Machine-learning estimates, not calculations

[ML-predicted DFT-HSE06] α-Al₂O₃, complex formed by an iron dopant on an aluminum site and a lithium dopant on an aluminum site (remark: shallow levels aren't counted): (2+/+) defect level above the top of the valence band = 0.36 eV
[estimated DFT-HSE06] 4H-SiC (space group P6₃mc), complex formed by an aluminum dopant on a silicon site and the manganese interstitial: binding energy of the complex (positive means attraction) for Al_Si⁻ + Mnᵢ⁺ -> (Al_Si–Mnᵢ)⁰ = 0.88 eV
[estimated DFT-r2SCAN] orthorhombic Si₂N₂O (space group Cmc2₁), diffusion of interstitial germanium, singly positive: migration barrier = 0.71 eV
[surrogate DFT-HSE06] monoclinic HfO₂ (space group P2₁/c), diffusion of interstitial bismuth, net charge +5: migration barrier = 2.47 eV
[ML-DFT-HSE06] beta-Si3N4 (space group P63/m), Cd on Si's site next to interstitial Fe: binding energy of the complex (positive means attraction) for Fermi level in the middle of the gap = 1.85 eV
[estimated DFT-HSE06] alpha-quartz SiO₂ (space group P3₂21), complex formed by a carbon dopant on an oxygen site and a potassium dopant on a silicon site (remark: shallow levels aren't counted): (+/-) defect level above the top of the valence band = 3.64 eV
[estimated DFT-r2SCAN] ordered zinc-blende SiGe (space group F-43m), diffusion of interstitial cobalt, doubly positive: migration barrier = 0.57 eV
[estimated DFT-HSE06] Si, complex formed by carbon on a lattice site and the vanadium interstitial: binding energy of the complex (positive means attraction) for C_Si⁰ + vanadiumᵢ²⁺ -> (C_Si–vanadiumᵢ)²⁺ = -0.03 eV
[surrogate DFT-HSE06] c-In₂O₃, complex formed by an arsenic dopant on an indium site and the lithium interstitial: binding energy of the complex (positive means attraction) for As_In²⁺ + Liᵢ⁺ -> (As_In–Liᵢ)³⁺ = -0.34 eV
[surrogate DFT-r2SCAN] GeO2 (space group P3121), B migration by the interstitial mechanism, α-quartz, charge +3: migration barrier = 0.82 eV
[ML-predicted DFT-HSE06] C (space group Fd-3m), complex formed by oxygen on a lattice site and the lithium interstitial (remark: shallow levels aren't counted): (+/0) defect level above the top of the valence band = 2.13 eV
[ML-predicted DFT-HSE06] h-BN (space group P63/mmc), As on N's site next to Ga on N's site (remark: shallow levels aren't counted): (0/-) defect level above the top of the valence band = 3.84 eV
[ML-estimated DFT-HSE06] GaN, complex formed by a bromine dopant on a nitrogen site and the vanadium interstitial: binding energy of the complex (positive means attraction) for Br_N⁰ + vanadiumᵢ⁰ -> (Br_N–vanadiumᵢ)⁰ = 0.57 eV
[ML-predicted DFT-HSE06] HfZrO₄ (space group Pc), complex formed by the chromium interstitial and interstitial oxygen, compositionally ordered alloy: binding energy of the complex (positive means attraction) for Fermi level at the host's own trapped hole's level = -1.22 eV
[ML-predicted DFT-HSE06] BeO (space group P63mc), Nb migration by the vacancy mechanism, wurtzite, on Be's site, paired with a vacancy of Be, charge -1: migration barrier = 2.54 eV
[ML-predicted DFT-HSE06] InGaZnO₄ (space group P2/m), complex formed by a lanthanum dopant on a gallium site and a sulfur dopant on an oxygen site, compositionally ordered alloy (remark: shallow levels aren't counted): (5+/4+) defect level below the bottom of the conduction band = 2.84 eV
[surrogate DFT-HSE06] MgO, complex formed by a tellurium dopant on an oxygen site and the lithium interstitial (remark: shallow levels aren't counted): (5+/3+) defect level above the top of the valence band = 0.11 eV
[ML-estimated DFT-HSE06] β-Ga₂O₃ (space group C2/m), complex formed by a molybdenum dopant on a gallium site and the lithium interstitial (remark: shallow levels aren't counted): (2+/+) defect level below the bottom of the conduction band = 1.46 eV
[estimated DFT-HSE06] ZnO, vacancy-assisted diffusion of substitutional rhenium on zinc sites, doubly negative: migration barrier = 1.94 eV
[ML-predicted DFT-HSE06] monoclinic ZrO₂ (space group P2₁/c), complex formed by the chlorine interstitial and the lithium interstitial: binding energy of the complex (positive means attraction) for Clᵢ⁻ + Liᵢ⁺ -> (Clᵢ–Liᵢ)⁰ = 0.64 eV